Formula; Symmetry; Theory; Resistivity at 300 K [μΩ cm]
HfPd5Ag2; I4/mmm; ML-DFT (r2SCAN); 11.2
ZrGaHgN; P6₃/mmc, #194; ML-DFT-PBEsol; 21.4
Fe₂HfC₃; Immm, #71; ML-PBEsol + spin-orbit coupling; 54
YMo₂; P3̄, #147; ML-DFT (r2SCAN); 58
Ac3InGa5O14; P321; ML-DFT-PBEsol; 109
ZrTi₆Sn₄; P6₃/mmc, #194; ML-PBEsol + spin-orbit coupling; 96
LaCoNiP₂; I4̄m2, #119; ML-DFT (r2SCAN); 31.0
Ti₆Be₆Cu₂AsPb₂; P6̄2m, #189; ML-DFT-PBEsol; 61
Ba₂Sn; I4/mmm, #139; ML-PBEsol + spin-orbit coupling; 105
La₂Y₅; C2/c, #15; ML-DFT-PBEsol; 184
HfAl₂Ga₆Ni₄; P4̄m2, #115; ML-DFT (r2SCAN); 17.5
Hf5AlSi2N; C2/c; ML-DFT-PBEsol; 95
Ni₂Cu₃Pd; Fd3̄m, #227; ML-DFT (r2SCAN); 5.3
cubic praseodymium dihydride; -; ML-DFT (r2SCAN); 20.3
Ni₃Si₄; C2/m, #12; ML-DFT (r2SCAN); 13.4
Sc₅Ga₂Ge₂; Cmce, #64; ML-DFT (r2SCAN); 108
Zr₂Si₃Te; Cmcm, #63; ML-DFT (r2SCAN); 21.7
Fe5Co3; P4/mmm; ML-DFT-PBEsol; 3.14
W4ZnN2; Cmcm; ML-DFT (r2SCAN); 56
Zr₂TaRh₂; C2/c, #15; ML-DFT (r2SCAN); 77
V3C; R-3m; ML-DFT (r2SCAN); 40.6
PmMg; Pm3̄m, #221; ML-DFT (r2SCAN); 59
YPdLa; P6̄2m, #189; ML-DFT (r2SCAN); 142
VIn2; P6422; ML-DFT (r2SCAN); 81